Surrogate-model predictions

Formula	Symmetry	Case	Functional	Result
wurtzite gallium nitride	P6_3mc, #186	Ge-for-Ga substitution complexed with an As-for-Ga substitution	ML-estimated DFT-HSE06	pairing energy for neutral defects (isolated defects minus complex) 0.14 eV
4H-silicon carbide	-	Mo-for-Si substitution complexed with a K-for-C substitution	estimated DFT-HSE06	pairing energy for K_{C}′′′ + Mo_{Si}^{×} ⇌ (K_{C}-Mo_{Si})′′′ (isolated defects minus complex) 1.23 eV
wurtzite aluminum nitride	-	Te-for-N substitution complexed with a Na-for-Al substitution	ML-predicted DFT-HSE06	pairing energy for neutral defects (isolated defects minus complex) 6.45 eV
HfZrO4	Pc	B on Hf's site next to Te on O's site, an ordered alloy	ML-estimated DFT-HSE06	pairing energy for B_{Hf}′ + Te_{O}^{••} ⇌ (B_{Hf}-Te_{O})^{•} (isolated defects minus complex) 3.06 eV